Machine-learning estimates, not calculations

Within estimated HSE06, Fe_{i}–Mn_{i} in baddeleyite-type hafnium(IV) oxide is found to have a pairing energy for Fe_{i}^{•••} + Mn_{i}^{••••} ⇌ (Fe_{i}-Mn_{i})^{•••••••} (energy cost of separating the pair) of -1.94 eV.